Estimates for ideal, clean interfaces

## bcc Nb(110)/orthorhombic Ta₃N₅(001) stack
ML-estimated r²SCAN+rVV10 results
remark: this method failed a lab check: work of separation
work of separation: 3.7 J m⁻²

## Fm-3m Rh(110) on Fm-3m Ir(111)
ML-estimated r²SCAN+rVV10 results
work of separation: 4.7 J m⁻²

## cubic TiN(100)/tetragonal BPO₄(100) stack
ML-estimated r²SCAN+rVV10 results
remark: this method failed a lab check: work of separation
work of separation: 0.6 J m⁻²

## Zn(0001) on In₂O₃(112̄0) (corundum structure)
ML-estimated r²SCAN+rVV10 results
remark: this method failed a lab check: a work of adhesion's change between two substrates
work of separation: 0.9 J m⁻²

## cubic Cu₃Au(110)/orthorhombic BiVO₄(010) stack
ML-estimated r²SCAN+rVV10 results
remark: this method failed a lab check: work of separation
work of separation: 1.1 J m⁻²

## C2/m Ni3Sn4(100) on P6/mmm YCu5(10-10)
ML-estimated r²SCAN+rVV10 results
work of separation: 3.4 J m⁻²

## Pm-3m HfRu(100) on Fm-3m NiSi2(110)
ML-estimated r²SCAN+rVV10 results
work of separation: 4.3 J m⁻²

## half-Heusler YPtSb(110)/cubic CsPbF₃(110) stack
ML-estimated r²SCAN+rVV10 results
work of separation: 1.2 J m⁻²

## Fd-3m Ge(100) on I-42m Cu2ZnGeSe4(001)
ML-estimated r²SCAN+rVV10 results
work of separation: 0.8 J m⁻²

## cubic TiW(110) [bcc (110)]/cubic Sc₃InN(110) stack
ML-estimated r²SCAN+rVV10 results
work of separation: 2.6 J m⁻²

## cubic ScPt₃(110)/cubic GaP(110) stack
ML-estimated r²SCAN+rVV10 results
remark: this method failed a lab check: work of separation
work of separation: 3 J m⁻²

## CrB-type TaB(001)/hexagonal TiB₂(0001) stack
ML-estimated r²SCAN+rVV10 results
work of separation: 5.1 J m⁻²